Surrogate-model predictions

ML-r2SCAN+rVV10 run on tetragonal Sr4P2O(101)/trigonal B2O3(01-11) interface finished: work of separation = 1.1 J/m²
ML-r2SCAN+rVV10 run on Fm-3m Au(111) on Pnma Pt3Ge2(100) finished: work of separation = 2.6 J/m²
ML-r2SCAN+rVV10 run on orthorhombic CaAg(111)/cubic RuAl(100) interface finished: work of separation = 3.2 J/m²
ML-r2SCAN+rVV10 run on Cmc21 Si2N2O(100) on P-3m1 MgI2(0001) finished: work of separation = 0.2 J/m²
ML-r2SCAN+rVV10 run on I4/mcm Mo5Si3(101) on R3m MoS2(0001) (remark: this method failed a lab check: work of separation) finished: work of separation = 1.2 J/m²
ML-r2SCAN+rVV10 run on hexagonal Na3P(0001)/trigonal SrMg2As2(0001) interface finished: work of separation = 0.8 J/m²
ML-r2SCAN+rVV10 run on I41md TaP(001) on I41md TaAs(001) finished: work of separation = 6.5 J/m²
ML-r2SCAN+rVV10 run on orthorhombic Mo2C(111)/tetragonal Mo3B2(100) interface finished: work of separation = 5.1 J/m²
ML-r2SCAN+rVV10 run on cubic NdSe(100)/cubic ZrRu(110) interface finished: work of separation = 2 J/m²
ML-r2SCAN+rVV10 run on R-3m CdCl2(0001) on F-43m ScPtSb(100) finished: work of separation = 0.4 J/m²
ML-r2SCAN+rVV10 run on fluorite-type PtIn2(110)/orthorhombic Ti3B4(001) interface finished: work of separation = 2.4 J/m²
ML-r2SCAN+rVV10 run on 1T'-MoTe2(001)/hexagonal Hf5Ge3(10-11) interface finished: work of separation = 1.6 J/m²
ML-r2SCAN+rVV10 run on Pt(001) on a C40-type TaSi2(0001) substrate (remark: this method has passed no lab check, and failed one on pairs that react) finished: work of separation = 5.2 J/m²
ML-r2SCAN+rVV10 run on cementite-type Cr3C(010)/monoclinic Te2O5(100) interface (remark: this method failed a lab check: work of separation) finished: work of separation = 4.7 J/m²
ML-r2SCAN+rVV10 run on cubic TaN(100)/tetragonal Ti2N(210) interface finished: work of separation = 3.9 J/m²
ML-r2SCAN+rVV10 run on B2 YAg(100)/C15 LuIr2(111) interface finished: work of separation = 4.2 J/m²
ML-r2SCAN+rVV10 run on rock-salt HoS(100)/orthorhombic FeAl3Si2(001) interface finished: work of separation = 1.6 J/m²
ML-r2SCAN+rVV10 run on cubic BaMoO3(100)/rutile IrO2(110) interface finished: work of separation = 2.3 J/m²
ML-r2SCAN+rVV10 run on P3112 V6C5(0001) on Cmcm Ca3VN3(010) (remark: this method failed a lab check: work of separation) finished: work of separation = 2.2 J/m²
ML-r2SCAN+rVV10 run on P63/mmc TiSe(10-10) on Fm-3m SrO(100) (remark: this method failed a lab check: work of separation) finished: work of separation = 0.3 J/m²
ML-r2SCAN+rVV10 run on fcc Cu(110)/cubic BaZrO3(100) interface (remark: this method failed a lab check: work of separation) finished: work of separation = 1.3 J/m²
ML-r2SCAN+rVV10 run on cubic ScSb(100)/hexagonal CdSe(10-10) interface (remark: this method failed a lab check: work of separation) finished: work of separation = 0.6 J/m²
ML-r2SCAN+rVV10 run on orthorhombic IrGe(101)/trigonal CaMg2Bi2(0001) interface (remark: this method failed a lab check: work of separation) finished: work of separation = 1.6 J/m²
ML-r2SCAN+rVV10 run on monoclinic Ni3Sn4(100)/tetragonal MoSi2(001) interface finished: work of separation = 3.1 J/m²